Machine-learning estimates, not calculations

WN(10-12) (P-6m2)/BaSnO3(110) (Pm-3m) / estimated r2SCAN+rVV10 (remark: this method failed a lab check: work of separation) / work of separation W_sep 3.47 J/m2
Nb(100) (Im-3m)/Hf2Si(001) (I4/mcm) / estimated r2SCAN+rVV10 / work of separation W_sep 4.85 J/m2
Li(100) (Im-3m)/NdPt2(100) (Fd-3m) / estimated r2SCAN+rVV10 / work of separation W_sep 2.4 J/m2
Pd2Si(0001) (P-62m)/Y4C5(010) (Pbam) / estimated r2SCAN+rVV10 / work of separation W_sep 3 J/m2
PdHg(101) (P4/mmm)/B(10-11) (R-3m) / estimated r2SCAN+rVV10 (remark: this method failed a lab check: work of separation) / work of separation W_sep 2.51 J/m2
SrGa4(101) (I4/mmm)/KBrO3(11-20) (R3m) / estimated r2SCAN+rVV10 (remark: this method failed a lab check: work of separation) / work of separation W_sep 0.88 J/m2
Cu(111)/O-terminated PtCoO2(0001) (delafossite type) / estimated r2SCAN+rVV10 (remark: this method has passed no lab check, and failed one on pairs that react) / work of separation W_sep 2.96 J/m2
Cu3Sn(001) (Pmmn)/TaP(001) (I4_1md) / estimated r2SCAN+rVV10 / work of separation W_sep 3.4 J/m2
YCuS2(001) (Pnma)/CeO2(111) (Fm-3m) / estimated r2SCAN+rVV10 / work of separation W_sep 0.58 J/m2
PrOCl(001) (P4/nmm)/KNbO3(010) (Amm2) / estimated r2SCAN+rVV10 / work of separation W_sep 0.72 J/m2
PtO2(010) (Pnnm)/CdTe(110) (F-43m) / estimated r2SCAN+rVV10 / work of separation W_sep 1.55 J/m2
MgSe(100) (Fm-3m)/SrN2O6(100) (Pa-3) / estimated r2SCAN+rVV10 / work of separation W_sep 0.37 J/m2
LiTl(110) (Pm-3m)/AlGaAs2(112) (P-4m2) [zincblende (110)] / estimated r2SCAN+rVV10 (remark: this method failed a lab check: work of separation) / work of separation W_sep 0.95 J/m2
TiSi2(010) (Cmcm)/NaCl(100) (Fm-3m) / estimated r2SCAN+rVV10 (remark: this method failed a lab check: work of separation) / work of separation W_sep 0.47 J/m2
Ti(0001)/W2C(111) (ζ-Fe2N type) / estimated r2SCAN+rVV10 (remark: this method has passed no lab check, and failed one on pairs that react) / work of separation W_sep 5.14 J/m2
Co2MnGe(110) (Fm-3m)/NaHF2(01-12) (R-3m) / estimated r2SCAN+rVV10 (remark: this method failed a lab check: work of separation) / work of separation W_sep 0.49 J/m2
Al3Sc(111)/NbC(001) (rock salt type) / estimated r2SCAN+rVV10 (remark: this method has passed no lab check, and failed one on pairs that react) / work of separation W_sep 2.13 J/m2
VRh3(100) (Pm-3m)/V(110) (Im-3m) / estimated r2SCAN+rVV10 / work of separation W_sep 5.61 J/m2
F-43m NiMnSb(100) on P-3m1 HfTe2(0001) / estimated r2SCAN+rVV10 / work of separation W_sep 1.24 J/m2
Al(001)/La2SiO5(−101) (X1 oxyorthosilicate type) / estimated r2SCAN+rVV10 (remark: this method failed a lab check: a work of adhesion's change between two substrates) / work of separation W_sep 0.94 J/m2
Fd-3m ZnAl2S4(110) on P-4m2 Ga2AsP(100) [zincblende (110)] / estimated r2SCAN+rVV10 / work of separation W_sep 0.65 J/m2
Fm-3m Co2MnSn(111) on P6422 TaSi2(0001) / estimated r2SCAN+rVV10 / work of separation W_sep 4.69 J/m2
ZrNi3(0001) (P6_3/mmc)/W(111) (Im-3m) / estimated r2SCAN+rVV10 / work of separation W_sep 4.35 J/m2
C2/m Ni3Sn4(001) on F-43m ZnTe(100) / estimated r2SCAN+rVV10 (remark: this method failed a lab check: work of separation) / work of separation W_sep 0.93 J/m2
Nb3Si2(100) (P4/mbm)/CrO2(100) (P4_2/mnm) / estimated r2SCAN+rVV10 / work of separation W_sep 3.35 J/m2
V3S(110) (I-42m)/LaBr3(11-20) (P6_3/m) / estimated r2SCAN+rVV10 (remark: this method failed a lab check: work of separation) / work of separation W_sep 0.81 J/m2
TaAs(001) (I4_1md)/Sr3SiO(100) (Pnma) / estimated r2SCAN+rVV10 (remark: this method failed a lab check: work of separation) / work of separation W_sep 1.52 J/m2
Ni(111)/NaTaO3(010) (orthorhombic perovskite type) / estimated r2SCAN+rVV10 (remark: this method failed a lab check: a work of adhesion's change between two substrates) / work of separation W_sep 0.8 J/m2
ZnCN2(100) (I-42d)/Cs2O(10-14) (R-3m) / estimated r2SCAN+rVV10 / work of separation W_sep 0.85 J/m2
NbB2(10-11) (P6/mmm)/WC(10-10) (P-6m2) / estimated r2SCAN+rVV10 / work of separation W_sep 3.63 J/m2
TiAlN2(001) (P4/mmm) [rock salt (100)]/AlAs(110) (F-43m) / estimated r2SCAN+rVV10 (remark: this method failed a lab check: work of separation) / work of separation W_sep 1.22 J/m2
Ta2C(01-11) (P-3m1)/SnSe(010) (Cmcm) / estimated r2SCAN+rVV10 (remark: this method failed a lab check: work of separation) / work of separation W_sep 1.67 J/m2